Estimates from a network trained on simulations for real and hypothetical materials (not calculations).

[ML-r2SCAN] AgLaCaSeS2 (R3m): mean lattice thermal conductivity with one isotope of each element at 300 K by the Boltzmann equation in r2SCAN = 1.48 W/(m K)
[ML-r2SCAN] NaLiHfF6 (sodium lithium hafnium fluoride) (P-31c): hole mass = 20.8 m_e